Surrogate-model predictions

compound & symmetry & system & method & remark & result \\
\hline
monoclinic ordered Hf$_{0.5}$Zr$_{0.5}$O$_2$ & Pc & Mn–O complex ($\mathrm{Mn_{i}}$–$\mathrm{O_{Zr}}$), ordered alloy phase & surrogate HSE06 & shallow levels aren't counted & triple donor level (+3/+2) above E$_v$ 2.12 eV \\
alpha-quartz O$_2$Si & - & Sc–Ga complex ($\mathrm{Sc_{Si}}$–$\mathrm{Ga_{Si}}$) & estimated HSE06 & shallow levels aren't counted & double acceptor level (-1/-2) above E$_v$ 3.27 eV \\